Machine-learning estimates, not calculations

[estimated HSE06] SiC, mobile interstitial Ta carrying total charge +5, 3C: hopping barrier for long-range diffusion = 3.23 eV
[estimated HSE06] monoclinic HfO2 (space group P21/c), Ba replacing a Hf atom next to Se at an O site (remark: shallow levels aren't counted): +4/+2 level, VBM-referenced = 1.37 eV